Approximate values from a learned model (not calculations).

Formula, Symmetry, Case, Method, Remark, Result
Mn dissolved in Al at 450 K, -, -, ML-r2SCAN, -, free energy of solute segregation to grain boundaries -0.10 eV
fcc caesium (210), -, -, ML-r2SCAN, -, workfunction 1.95 eV
Y3PS4, "I-42m, tetragonal", "vacant S site (VS), Δμ at the growth limit of lowest defect ΔHf", ML-r2SCAN with HSE06 band edges, further charges may be stable, E_form (EF at midgap) 1.11 eV
amorphous Sb42Al30Ta28 oxynitride with 23% N, -, -, ML-HSE06, a learned potential made the glass, predicted bandgap with tail states 3.25 eV
non-crystalline Al2O3-P2O5-HfO2 (molar ratio 43.7:24.4:31.9), -, -, ML-r2SCAN+rVV10, a learned potential made the glass, formation energy E_f -3.08 eV per atom
barium nickel fluoride (Ba2NiF6), "I4/mmm, tetragonal", -, ML-r2SCAN+U and HSE06, -, high-frequency dielectric constant 2.50
GaP0.9375As0.0625/Ga0.75In0.25As heterojunction (substrate: GaAs0.9375Sb0.0625(001)), -, -, ML-HSE06 with spin–orbit coupling, this method failed a lab check, conduction band offset (second layer relative to the first layer) -0.28 eV
Sr3La20MgMn4O48, "P21/c, monoclinic", -, ML-r2SCAN+U+rVV10, -, effective mass of holes 7.8 m_e
NaTaO3/PbGe0.5Ti0.5O3 heterojunction (substrate: SrTiO3(001)), -, -, an ML model of a dielectric-dependent hybrid with spin–orbit coupling, this method failed a lab check, conduction band offset (second layer relative to the first layer) 0.03 eV
calcium hafnium nitride (Ca7HfN6), "Ibam, orthorhombic", -, ML-r2SCAN, -, effective mass of holes 2.32 m_e
hafnium metal (Hf), "P63/mmc, hexagonal", (10-11) slab, ML-r2SCAN, -, workfunction 3.98 eV
SnAl4Sb4Te, "R3m, rhombohedral", antisite Sb on the Te sublattice (SbTe), ML-r2SCAN+rVV10 with HSE06 band edges, further charges may be stable, trap level Et − Ev (0/-) 0.06 eV
rubidium yttrium chloride (RbYCl4), "C2/c, monoclinic", -, ML-r2SCAN+rVV10, -, heat of formation -2.60 eV per atom
Rb6Mg7Be2Si2H26 (31-1), "C2/c, monoclinic", -, ML-r2SCAN, -, surface energy 0.32 J m⁻²
CdAl2O4, P21/c, (001) surface, ML-r2SCAN, -, ionization energy 6.72 eV
TiRu in contact with BAs(110), -, -, ML-r2SCAN, -, interface energy per unit area 1.28 J m⁻²